Estimated by a model fitted to DFT

At the surrogate HSE06 level, nitrogen in an interstitial position next to chlorine in an interstitial position in monoclinic zirconia (remark: shallow levels aren't counted) shows a (-/2-) CTL above the VBM of 3.65 eV.
According to surrogate HSE06, C on Hf's site next to interstitial Cu in monoclinic HfO2 (P21/c) (remark: shallow levels aren't counted) has a (2+/+) CTL above the VBM of 2.44 eV.
According to estimated HSE06, zirconium-site zinc next to silicon-site rhenium in zircon (ZrSiO4) (remark: shallow levels aren't counted) has a (2+/+) CTL above the VBM of 0.21 eV.
According to estimated HSE06, boron-site lutetium next to boron-site gallium in c-boron nitride (remark: shallow levels aren't counted) has a (+/0) CTL above the VBM of 0.78 eV.
According to estimated HSE06, potassium in an interstitial position next to zirconium-site tungsten in monoclinic ordered Hf0.5Zr0.5O2 (#7) (ordered alloy) (remark: shallow levels aren't counted) has a (2+/+) CTL above the VBM of 3.41 eV.
At the surrogate HSE06 level, lithium in an interstitial position next to silicon-site beryllium in α-quartz silica (remark: shallow levels aren't counted) shows a (+/0) CTL above the VBM of 0.83 eV.
According to ML-predicted HSE06, aluminum-site magnesium next to aluminum-site iron in alpha-alumina (#167) (remark: shallow levels aren't counted) has a (+/0) CTL above the VBM of 0.85 eV.
At the estimated HSE06 level, magnesium-site zinc next to magnesium-site carbon in B1 magnesium oxide (remark: shallow levels aren't counted) shows a (-/2-) CTL above the VBM of 5.42 eV.
At the ML-HSE06 level, silicon-site magnesium next to silicon-site lutetium in beta-silicon nitride (remark: shallow levels aren't counted) shows a (0/-) CTL above the VBM of 1.07 eV.
At the estimated HSE06 level, hydrogen in an interstitial position next to chromium in an interstitial position in 4H-silicon carbide (#186) (remark: shallow levels aren't counted) shows a (+/0) CTL above the VBM of 1.72 eV.
At the estimated HSE06 level, sulfur-site selenium next to molybdenum-site phosphorus in 2H-molybdenum disulfide (#194) (remark: shallow levels aren't counted) shows a (0/-) CTL above the VBM of 0.23 eV.
According to ML-predicted HSE06, carbon in an interstitial position next to titanium-site tantalum in rutile titanium dioxide (#136) (remark: shallow levels aren't counted) has a (0/-) CTL above the VBM of 3.04 eV.